Estimates from a network trained on simulations for known or invented materials (not first-principles results):

compound & symmetry & theory & reflection dip wavelength λ$_{dip}$ [nm] \\
\hline
Mo5GaSe5 & C2/m & ML-r²SCAN+rVV10 & 519 \\
In$_{12}$Ba$_7$Sr$_2$ & P$\bar{6}$ & ML-DFT (r2SCAN) & 479 \\
Mn$_3$Zr$_2$Ca & P4/mmm & ML-DFT (r2SCAN) & 450 \\
OsGd$_2$B$_6$ & P$\bar{3}$c1 & ML-DFT (r2SCAN) & 505 \\
ZnCu$_5$Ni & Cm & ML-DFT (r2SCAN) & 541 \\
Sn$_2$AgPtSr$_2$ & Pmc2$_1$ & ML-DFT (r2SCAN) & 620 \\
Al$_6$GaAg & R3m & ML-DFT (r2SCAN) & 604 \\
Zr$_3$Sc$_2$ & C2/c & ML-DFT (r2SCAN) & 666 \\
Y2CrBi4 & P-4m2 & ML-r²SCAN+rVV10 & 543 \\
YZr5Al5Cu2 & R3m & ML-DFT (r2SCAN) & 501 \\
Pd$_9$NbLa$_2$ & P4/mmm & ML-DFT (r2SCAN) & 474 \\
Zn7In16Ag8As32Pt & Pmma & ML-DFT (r2SCAN) & 511 \\
Sn$_2$Cu$_4$Hf$_3$ & P$\bar{6}$2m & ML-DFT (r2SCAN) & 545 \\
Ca4Y2Ga2Pt3Au4 & Cm & ML-DFT (r2SCAN) & 464 \\
Ba6La2Al4Zn3Ga & P4/mmm & ML-DFT (r2SCAN) & 533 \\
AlAuMgY & F$\bar{4}$3m & ML-DFT (r2SCAN) & 566 \\
Sn$_4$AlPt$_2$ & R$\bar{3}$m & ML-DFT (r2SCAN) & 644 \\
Ba2Ga3InAl4 & P-4m2 & ML-DFT (r2SCAN) & 653 \\
Au$_3$PdSn$_2$MgSr$_3$ & P$\bar{4}$ & ML-DFT (r2SCAN) & 518 \\
Ba2CeSn3 & Fmmm & ML-DFT (r2SCAN) & 517 \\
Ag$_5$AsS$_5$ & C2/m & ML-DFT (r2SCAN) & 613 \\
Hf$_2$Be$_3$SiPd & I4$_1$/amd & ML-DFT (r2SCAN) & 445 \\
Ag$_5$SiTe$_6$ & C2/m & ML-r²SCAN+rVV10 & 526 \\
PdSe$_5$Tb$_6$ & C2/m & ML-DFT (r2SCAN) & 423 \\